tetragonal RuIr2Sc7 in I4/mmm | ML-DFT (r2SCAN) | bulk modulus: 96 GPa